{"formula": "Sc3Co3Al", "sg": "Cmcm", "xc": "ML-DFT (r2SCAN)", "Drude plasma energy (maximum over directions) [eV]": 3.4}
{"formula": "Ni₆PtAl", "sg": "C2/m", "xc": "ML-DFT (r2SCAN)", "Drude plasma energy (maximum over directions) [eV]": 4.9}
{"formula": "FeRhAl₂", "sg": "I4/mmm", "xc": "ML-DFT (r2SCAN)", "Drude plasma energy (maximum over directions) [eV]": 3.6}
{"formula": "Ti₂ReGa₅", "sg": "P4/mmm", "xc": "ML-DFT (r2SCAN)", "Drude plasma energy (maximum over directions) [eV]": 4.5}